These calculated values have been blurred a little, so none is exact.

The segregation energy from bulk AlAs obtained with approximate r2SCAN for In in place of Al or Ga at the interface of AlAs on GaAs(001) (0.78×10¹⁴ per cm²) is about 0.0 eV.
The segregation energy from bulk Si₀.₇₅Ge₀.₂₅ obtained with approximate r2SCAN for tellurium substituted for germanium or silicon at the interface of Si₀.₇₅Ge₀.₂₅ grown on Si(110) (2D concentration of 1.19×10¹⁴ atoms per cm²) (remark: the alloy is an ordered stand-in) is about 0.0 eV.
For the segregation energy from bulk GaAs for F (interstitial) at the boundary between the GaAs layer and the underlying Ge(110) (2D concentration of 1.46×10¹⁴ atoms per cm²), the approximate HSE06 value is about -0.1 eV.
Approximate HSE06 | Na (interstitial) at the boundary between the Si₀.₇₅Ge₀.₂₅ layer and the underlying Si(001) (2D concentration of 1.69×10¹⁴ atoms per cm²) (remark: the alloy is an ordered stand-in) | energy of segregation from the silicon interior to the interface | -0.15 eV
Using approximate r2SCAN, we find that the segregation energy from bulk In₀.₅Ga₀.₅P for Se replacing As or P at the interface of In₀.₅Ga₀.₅P grown on GaAs(001) (2D concentration of 0.78×10¹⁴ atoms per cm²) is 0.1 eV.
The segregation energy from bulk AlAs that approximate HSE06 assigns to Cd replacing Al or Ga at the interface of AlAs grown on GaAs(001) (2D concentration of 1.56×10¹⁴ atoms per cm²) is -0.02 eV.
The energy of segregation from the silicon interior to the interface that approximate r2SCAN assigns to Mg substituting for Si at the interface between GaP and the Si(001) substrate (2D concentration of 1.69×10¹⁴ atoms per cm²) is about -1.5 eV.
The approximate r2SCAN value of the segregation energy from bulk Si₀.₇₅Ge₀.₂₅ for Se substituting for Ge or Si at the Si/Si₀.₇₅Ge₀.₂₅(001) interface (2D concentration of 0.83×10¹⁴ atoms per cm²) (remark: the alloy is an ordered stand-in) is about -0.03 eV.
The value we adopt for the approximate HSE06 segregation energy from bulk GaN of Si replacing Al or Ga at the interface of AlN grown on GaN(0001) (2D concentration of 2.85×10¹⁴ atoms per cm²) is 0.3 eV.
In this work, the energy of segregation from the germanium interior to the interface for O (interstitial) at the boundary between the GaAs layer and the underlying Ge(001) (2D concentration of 1.55×10¹⁴ atoms per cm²) (remark: a nearly equal site gives another shift) at the approximate r2SCAN level is -0.14 eV.
Density functional theory with approximate HSE06 puts the energy of segregation from the germanium interior to the interface for Se substituting for Ge or Si at the interface of Ge grown on Si₀.₂₅Ge₀.₇₅(001) (2D concentration of 1.59×10¹⁴ atoms per cm²) (remark: the alloy is an ordered stand-in) at -0.02 eV.
This section concerns Si₀.₅Ge₀.₅ on Ge(001) with a substitutional Ga impurity (Ge or Si site) at the interface (2D concentration of 1.55×10¹⁴ atoms per cm²) (remark: the alloy is an ordered stand-in), whose segregation energy from bulk Si₀.₅Ge₀.₅ in approximate HSE06 is about -0.24 eV.
Entry for Mn replacing Al or Ga at the interface of Al₀.₂₅Ga₀.₇₅As grown on GaAs(001) (2D concentration of 1.56×10¹⁴ atoms per cm²): approximate HSE06 segregation energy from bulk Al₀.₂₅Ga₀.₇₅As = about 0.05 eV.
If you need the energy of segregation from the silicon interior to the interface for Te in place of Ge or Si at the interface of Ge on Si(001) (1.69×10¹⁴ per cm²), approximate HSE06 gives about 0.12 eV.
System: lead substituted for germanium or silicon at the interface of Si₀.₇₅Ge₀.₂₅ grown on Si(110) (2D concentration of 1.19×10¹⁴ atoms per cm²) (remark: the alloy is an ordered stand-in); functional: approximate HSE06; segregation energy from bulk Si₀.₇₅Ge₀.₂₅: -0.04 eV.
For H (interstitial) at the boundary between the Si₀.₅Ge₀.₅ layer and the underlying Si(111) (2D concentration of 1.95×10¹⁴ atoms per cm²) (remark: the alloy is an ordered stand-in), the segregation energy from bulk Si₀.₅Ge₀.₅ at the approximate r2SCAN level of theory is about 0.0 eV.
For beryllium substituted for germanium or silicon at the interface of Si₀.₇₅Ge₀.₂₅ grown on Si(110) (2D concentration of 0.6×10¹⁴ atoms per cm²) (remark: the alloy is an ordered stand-in), the segregation energy from bulk Si₀.₇₅Ge₀.₂₅ expected from approximate r2SCAN is about -0.06 eV.
